Predictions of a model fitted to DFT for possibly hypothetical materials.

[an ML model of a dielectric-dependent hybrid + spin-orbit coupling] K0.5Ag0.5TaO3/Sr0.5Pb0.5ZrO3 on LaSc0.25In0.75O3(001) (remark: this method failed a lab check): CBO (Sr0.5Pb0.5ZrO3 relative to K0.5Ag0.5TaO3) = 1.48 eV
[an ML model of the study of adsorption in HSE06 (starting from r2SCAN+D4's structures)] GeP4Se7 (P-3m1), (0001) surface: CO adsorption energy (HSE06) = -0.10 eV
[ML-r2SCAN+rVV10] amorphous tin aluminum zinc zirconium oxide (Sn0.37Al0.32Zn0.21Zr0.1O1.63) (remark: a learned potential made the glass): density = 5.37 g cm⁻³
[ML-r2SCAN] orthorhombic ordered CaBeTe0.5Se0.5S (No. 62): estimated band gap Eg = 2.35 eV
[ML-r2SCAN] Sr2TiSiO6 (P-42m) (remark: without LO-TO splitting): ω_max(Γ) = 879 1/cm
[ML-r2SCAN] hexagonal Ti6Cr15Fe3P14Pd (No. 194): shear modulus G = 100 GPa
[ML-r2SCAN] orthorhombic Ti-Cr-Ru compound Ti6CrRu5 (No. 71): ΔHf = -0.67 eV/atom
[ML-r2SCAN+rVV10] trigonal Ti2O (0001) with a monoclinic ZnV2O6 (001) overlayer (remark: this method failed a lab check): work of interfacial separation = 3.73 J m-2
[ML-r2SCAN with hybrid band edges] Ta0.7Y0.3O2.2 in contact with InAs (remark: a learned potential made the glass; this method failed a lab check): conduction band discontinuity (Ta0.7Y0.3O2.2 relative to InAs) = 2.89 eV
[ML-HSE06 + spin-orbit coupling] InGaAs (12.5% In)/AlGaAs (25% Al) heterojunction on GaAs(001) (remark: this method failed a lab check): CBO (Al0.25Ga0.75As relative to In0.125Ga0.875As) = 0.33 eV
[ML-r2SCAN] orthorhombic magnesium cadmium oxide Mg2CdO3(103) surface (No. 71): surface energy σ = 0.90 J m-2
[ML-r2SCAN+rVV10] trigonal thallium terbium telluride TlTbTe2 (No. 156): effective mass of electrons = 0.67 mₑ
[ML-HSE06] ZnCd2Ga6HgAs6S4 (Cm), (010) surface, from the bulk band edges: E_vac − E_VBM = 5.48 eV
[ML-r2SCAN+rVV10] monoclinic Al(OH)2Br (No. 11), temp. 300 K: isotope-pure lattice thermal conductivity (LTC) = 8.3 W/m-K
[ML-r2SCAN+rVV10 with HSE06 band edges] cementite-type Cr3C (010) contact on orthorhombic Sc2Se3 (001) (remark: this method failed a lab check): n-type SBH = 0.20 eV
[ML-GW (G0W0@r2SCAN)] monoclinic praseodymium holmium niobium oxide PrHo3Nb4O16 (No. 13) (remark: 4f levels left out): estimated band gap Eg = 5.58 eV